Approximate values from a learned model for materials that may not exist (not simulated directly).

Within ML-DFT (r2SCAN), AgInP4S6 [#143] is found to have a hole effective mass of 1.8 m_e.

Within ML-DFT (r2SCAN), Zn12In3Pd8Au16 [#115] is found to have an unscreened plasma frequency of 6.2 eV.